Within ML-r2SCAN with HSE06 band edges, a substitutional Zr impurity at the Sc site (ZrSc) in hexagonal Ca6ScN5 (No. 193) (remark: further charges may be stable) is found to have a transition level above valence band (+1/0) of 1.85 eV.
A substitutional F impurity at the S site (F_{S}) in monoclinic TlV5S10 (No. 8) was studied in ML-r2SCAN with HSE06 band edges (remark: further charges may be stable), where its transition level above valence band (+1/0) equals 0.69 eV.
Within ML-hybrid DFT (HSE06), a H interstitial (H_{i}) in orthorhombic InAlN2 (No. 26) (remark: further charges may be stable) is found to have a transition level above valence band (+1/0) of 2.47 eV.
A substitutional N impurity at the S site (NS) in cubic CdS2 (No. 205) was studied in ML-hybrid DFT (HSE06) (remark: further charges may be stable), where its transition level above valence band (+1/0) equals 0.10 eV.
Within ML-hybrid DFT (HSE06), a substitutional Al impurity at the Mg site (AlMg) in monoclinic MgZn7O8 (No. 8) (remark: further charges may be stable) is found to have a transition level above valence band (+1/0) of 2.82 eV.
The Ta self-interstitial (Ta_{i}) in monoclinic InTaO4 (No. 13) was studied in ML-DD-RSH-CAM (remark: further charges may be stable), where its transition level above valence band (+1/0) equals 5.46 eV.
Within ML-hybrid DFT (HSE06), a Li-on-Mg antisite (LiMg) in tetragonal Li2MgHfO4 (No. 115) (remark: further charges may be stable) is found to have a transition level above valence band (+1/0) of 0.42 eV.
A substitutional Cl impurity at the O site (ClO) in orthorhombic SrCa(CO3)2 (No. 26) was studied in ML-r2SCAN with HSE06 band edges (remark: further charges may be stable), where its transition level above valence band (+1/0) equals 3.67 eV.
Within ML-r2SCAN with HSE06 band edges, a Cr-on-Ni antisite (CrNi) in orthorhombic NiCrO4 (No. 63) (remark: further charges may be stable) is found to have a transition level above valence band (+1/0) of 2.45 eV.
A substitutional Al impurity at the Y site (Al_{Y}) in wakefieldite (YVO4) was studied in ML-r2SCAN with HSE06 band edges (remark: further charges may be stable), where its transition level above valence band (+1/0) equals 0.82 eV.
Within ML-r2SCAN with HSE06 band edges, a vacant O site (VO) in rhombohedral Ba2AuO2Br (No. 166) (remark: further charges may be stable) is found to have a transition level above valence band (+1/0) of 1.61 eV.
An O-on-Ac antisite (OAc) in orthorhombic CsAcSiO4 (No. 19) was studied in ML-hybrid DFT (HSE06) (remark: further charges may be stable), where its transition level above valence band (+1/0) equals 1.23 eV.
A vacant Ba site (VBa) in monoclinic BaMg3O4 (No. 8) was studied in ML-r2SCAN with HSE06 band edges (remark: further charges may be stable), where its transition level above valence band (+1/0) equals 0.82 eV.
P vacancy in Zn2Sn2SbP3 (P2221) was studied in ML-hybrid DFT (HSE06) (remark: further charges may be stable), where its transition level above valence band (+1/0) equals 0.32 eV.
Within ML-hybrid DFT (HSE06), a substitutional Si impurity at the Al site (SiAl) in monoclinic InAl3N4 (No. 8) (remark: further charges may be stable) is found to have a transition level above valence band (+1/0) of 3.46 eV.
A Mg-on-Ag antisite (MgAg) in monoclinic AgMgInTe3 (No. 8) was studied in ML-hybrid DFT (HSE06) (remark: further charges may be stable), where its transition level above valence band (+1/0) equals 1.24 eV.